Estimates, from a fitted model

compound | ML-estimated high-frequency permittivity
Al0.12B0.0304Ga0.3496In0.5P: 9.0
Li8Ge4WO15: 3.00
As2BaF15In: 1.96
Al0.96Ga0.04N: 4.20
Ba3FePt1.54Ti0.46O8.5: 5.5
Mg3PrSb3: 11.9
Cd3Zn6Te2Se7: 6.4
Pb2Er2S7: 8.6